ScSi on In2AsP(001) / ML-r2SCAN meta-GGA / interfacial energy γ -0.32 J/m²
Ga2AsP(001) covered by HfNi2Si2 / ML-r2SCAN meta-GGA / interfacial energy γ 1.01 J/m²
ZnS(110) covered by Pt3In / ML-r2SCAN meta-GGA / interfacial energy γ 1.05 J/m²
AlGaN2(000-1) covered by ScNiGa2 / ML-r2SCAN meta-GGA / interfacial energy γ 0.35 J/m²
Ni2In3 on 6H-SiC(0001) / ML-r2SCAN meta-GGA / interfacial energy γ 1.73 J/m²
Si(111) covered by CoAl, with Sb segregation / ML-r2SCAN meta-GGA / interfacial energy γ 0.84 J/m²
β-Ga2O3(100) covered by Na / ML-r2SCAN meta-GGA / interfacial energy γ -2.30 J/m²
4H-SiC(0001) covered by Pt3Zn / ML-r2SCAN meta-GGA / interfacial energy γ 0.02 J/m²